Learned estimates of DFT results for real and hypothetical materials.

| formula | space group | method | imaginary part of the dielectric constant due to interband transitions at 0.5 eV |
|---|---|---|---|
| SrPtZrSi₂ | I-4m2, no. 119 | ML-DFT-r2SCAN | 25.0 |
| Ca2CoBi2 | R3 | ML-DFT-r2SCAN | 18.7 |
| La₂Ru₃InNb₄ | P-4m2, no. 115 | ML-DFT-r2SCAN | 72 |
| FeTa₃Te₆ | P6₃22, no. 182 | ML-DFT-r2SCAN | 23.6 |
| CaBa₄F₁₂ | I4/mmm, no. 139 | ML-DFT-r2SCAN | 4.09 |
| Ca₂Ir₂MoAl₃ | Cm, no. 8 | ML-DFT-r2SCAN | 50 |
| GeTaO₃ | C2, no. 5 | ML-DFT-r2SCAN | 2.14 |
| Ta₂Ga₂Co₂Pt₅S₁₄ | R3m, no. 160 | ML-r2SCAN+rVV10 | 21.4 |
| Mn₉V₂NiPtRh₂ | I4₁/amd, no. 141 | ML-DFT-r2SCAN | 55 |
| SnPdSi | P2₁/c, no. 14 | ML-DFT-r2SCAN | 65 |
| Mg₂MoIr₉ | P4/mmm, no. 123 | ML-DFT-r2SCAN | 102 |
| Li₂Hf₆SiAg₂C₂ | Cm, no. 8 | ML-DFT-r2SCAN | 51 |
| Ba6Al4Co3Ag2Sn3 | P1 | ML-r2SCAN+rVV10 | 31.0 |
| Ca₂RhAs | P2₁/m, no. 11 | ML-DFT-r2SCAN | 7.5 |
| LiPd₂Pb | Fm-3m, no. 225 | ML-DFT-r2SCAN | 25.3 |
| TiNbNi₉Al | P4mm, no. 99 | ML-DFT-r2SCAN | 21.8 |